Estimates from a network trained on simulations for known or invented materials:

Task: estimate the ML-r2SCAN+rVV10 result for tetragonal strontium scandium indium telluride Sr2ScInTe5 [No. 130].
Answer: κL (avg., isotopically pure, 300 K, r2SCAN-BTE) 0.8 W/(m·K)

Q: What does ML-r2SCAN+rVV10 give for LiHfPtTl [F-43m] (temperature: 300)?
A: The κL (avg., isotopically pure, 300 K, r2SCAN-BTE) is 7 W/(m·K).

Q: What does ML-r2SCAN meta-GGA give for tetragonal Zn3Si4Sn2Hg3P12 [No. 82]?
A: The κL (avg., isotopically pure, 300 K, r2SCAN-BTE) is 5 W/(m·K).

Task: estimate the ML-r2SCAN+rVV10 result for monoclinic LiCdBSe3 [No. 9] (evaluated at temperature T = 300 K).
Answer: κL (isotopically pure) 2.2 W/(m·K)

Task: estimate the ML-r2SCAN meta-GGA result for triclinic LaMg8Se7SO2 [No. 2] (temperature: 300).
Answer: κL (avg., isotopically pure, 300 K, r2SCAN-BTE) 1.8 W/(m·K)

Q: What does ML-r2SCAN meta-GGA give for monoclinic calcium nickel oxide CaNiO2 [No. 12] (evaluated at temperature T = 300 K)?
A: The κL (isotopically pure) is 15 W/(m·K).

Q: What does ML-r2SCAN meta-GGA give for SmGaO3 [R-3c] (at 300 K)?
A: The κL (isotopically pure) is 3.0 W/(m·K).

Task: estimate the ML-r2SCAN meta-GGA result for rhombohedral holmium aluminum oxide HoAl3O6 [No. 146] (temperature: 300).
Answer: κL (avg., isotopically pure, 300 K, r2SCAN-BTE) 10 W/(m·K)

Q: What does ML-r2SCAN meta-GGA give for monoclinic lead oxide Pb2O3 [No. 14] (evaluated at temperature T = 300 K)?
A: The κL (isotopically pure) is 1.8 W/(m·K).

Q: What does ML-r2SCAN meta-GGA give for orthorhombic lithium lead oxide Li4Pb3O8 [No. 63] (evaluated at temperature T = 300 K)?
A: The κL (isotopically pure) is 2.7 W/(m·K).

Q: What does ML-r2SCAN+U give for CuFeO2 [R-3m] (at 300 K)?
A: The κL (isotopically pure) is 23 W/(m·K).

Q: What does ML-r2SCAN meta-GGA give for Ra5Bi2O2 [P21/c] (at 300 K)?
A: The κL (isotopically pure) is 0.5 W/(m·K).